Surrogate-model predictions

Crystal & Functional & Remark & Ideal work of separation [J m-2] \\
\hline
orthorhombic RuB2 (100) on top of β-Ta2N (0001) & ML-r2SCAN+rVV10 & - & 5.52 \\
MAX-phase Ti2GaN (0001) on top of α-Ti2Se (010) & ML-r2SCAN+rVV10 & - & 3.64 \\
orthorhombic CsPbBr3 (010) on top of tetragonal SnF4 (001) & ML-r2SCAN+rVV10 & - & 0.32 \\
orthorhombic VB (010) on top of tetragonal LaCuOSe (100) & ML-r2SCAN+rVV10 & this method failed a lab check: work of separation & 2.11 \\
face-centered cubic Pt (111) on top of rhombohedral YOF (0001) & ML-r2SCAN+rVV10 & this method failed a lab check: work of separation & 0.56 \\
P63/mmc Ti3Al(10-10) on Fm-3m Cu(100) & ML-r2SCAN+rVV10 & - & 3.5 \\
Pm-3m Ti3AlN(100) on Im-3m Na(110) & ML-r2SCAN+rVV10 & - & 1.02 \\
β-Ta2N (11-2-1) on top of orthorhombic InSbS3 (001) & ML-r2SCAN+rVV10 & this method failed a lab check: work of separation & 2.49 \\
hexagonal GaN (11-20) on top of cubic CaO (100) & ML-r2SCAN+rVV10 & - & 0.8 \\
P63/mmc NiSb(10-11) on Cmcm ScGe2(010) & ML-r2SCAN+rVV10 & - & 2.7 \\
tetragonal ZnGa2S4 (100) on top of tetragonal SnO (001) & ML-r2SCAN+rVV10 & - & 0.29 \\
tetragonal MoO2 (001) on top of tetragonal TiAl3 (101) & ML-r2SCAN+rVV10 & - & 3.52 \\